Output of a DFT surrogate (not simulated directly)

When Y5PdGa4 (P4/mmm) is calculated with ML-r2SCAN meta-GGA, the plasma frequency ωp is 3.41 eV. When a neutral I vacancy in Eu10Tl3I17 (P21/m) (I-rich) is calculated with ML-r2SCAN+rVV10, the E_form is 3.43 eV. We ran ML-r2SCAN meta-GGA on a NiYbC2(013) slab (Amm2) and found that its OH adsorption energy (r2SCAN) is -2.16 eV. We ran ML-r2SCAN+rVV10 on Rb3Ca2SbO6 (C2/m) and found that its static εr is 10.5. We ran ML-HSE06 with spin–orbit coupling on the GaAs0.375P0.25Sb0.375/Zn0.875Mg0.125S0.125Se0.875 heterojunction on a (110) GaAs0.875P0.125 substrate (remark: this method failed a lab check) and found that its band offset VBM(first layer) − VBM(second layer) is 1.59 eV. When R-3m MgB9N(0001) on I4/mcm CsN3(110) is calculated with ML-r2SCAN+rVV10 (remark: this method failed a lab check), the work of separation is 0.32 J m⁻². When Ta3GdO9 (P21/m) is calculated with ML-r2SCAN meta-GGA, the estimated energy band gap is 3.81 eV. When a bromine-on-sulfur substitution (BrS) in TiS3 (P21/m) is calculated with ML-r2SCAN+rVV10 with HSE06 band edges (remark: further charges may be stable), the E(+/0) - E_VBM is 0.98 eV. We ran ML-r2SCAN+rVV10 with HSE06 band edges on P63mc CdBr2(0001) [4H polytype] on R-3m GeSb2Te4(0001) and found that its band offset VBM(film) − VBM(substrate) is -3.24 eV. We ran ML-DFT (PBEsol) on the (010) surface of SrPdBi (Pnma) and found that its work function Φ is 3.51 eV. When Lu3Hf deposited on amorphous zirconia, with 7 O/nm² at the interface is calculated with ML-r2SCAN meta-GGA (remark: a learned potential made the glass; this method failed a lab check), the metal gate effective work function is 3.50 eV. When Li2B2Se5 (C2/c) is calculated with ML-HSE06 hybrid DFT, the ε∞ is 6.09. We ran ML-DFT (PBEsol) on Sc5Al6 (Immm) and found that its estimated energy band gap is 0.00 eV. We ran ML-r2SCAN+rVV10 on Sn2Mg10Ba3S15 (P-1) (at 300 K) and found that its isotopically pure lattice thermal conductivity is 1.12 W m-1 K-1. We ran ML-r2SCAN+rVV10 with HSE06 band edges on a tetragonal calcium peroxide (001)/monoclinic manganese phosphorus trisulfide (001) stack and found that its band offset VBM(film) − VBM(substrate) is 0.38 eV. We ran ML-r2SCAN meta-GGA on Fe5Si3 (Pbam) and found that its plasma frequency ωp is 2.02 eV.